# Predictions of a model fitted to DFT for materials that may not exist (not calculations)

Formula & Method & Remark & Material density [g/cm³] \\
\hline
Hf$_{30.7}$Lu$_{9.2}$O$_{30.1}$N$_{30.1}$ glass & ML-r²SCAN+rVV10 & a learned potential made the glass & 9.99 \\
(Te$_{0.62}$Ti$_{0.38}$)O$_{2}$ glass & ML-r²SCAN+rVV10 & a learned potential made the glass & 4.98 \\